These calculated values have been blurred a little, so none is exact

## monoclinic HfO2 [P21/c], Lu on the Hf sublattice and Nb on the Hf sublattice on neighbouring sites
approximate HSE06 results
binding energy (positive if they attract) (Lu_Hf(-1) + Nb_Hf(-1) → Lu_Hf–Nb_Hf(-2)): -0.08 eV

## β-Ga2O3, F on O's site next to F on O's site
approximate HSE06 results
binding energy for all-neutral constituents: -0.08 eV

## 3C-SiC [F-43m], H_i-H_i complex
approximate HSE06 results
binding energy of the pair in charge state +2: -0.29 eV